* NbO₄Y (I4₁/a, #88), niobium on the yttrium site (NbY): ML-hybrid DFT (HSE06) (remark: further charges may be stable) transition level ε(+/0) measured from the VBM 4.2 eV
* Cs₂HfTe₃ (P2₁/c, #14): ML-r2SCAN+rVV10 bulk modulus K 17 GPa
* I4/mmm MoSi2(001) on I4/mmm In(001): ML-r2SCAN+rVV10 (remark: this method failed a lab check) work of separation (WoS) 1.7 J/m²
* Cu3Au(111) on TiO2-ended SrTiO3(001) (cubic perovskite structure): ML-r2SCAN+rVV10 with HSE06 band edges n-type SBH 0.3 eV